Surrogate-model predictions

| Compound | Functional | Work of separation [J/m²] |
|---|---|---|
| CdF<sub>2</sub> (110) [Fm-3m] grown on Sr<sub>2</sub>B<sub>2</sub>O<sub>5</sub> (101) [P2<sub>1</sub>/c] | surrogate r2SCAN+rVV10 | 1.08 |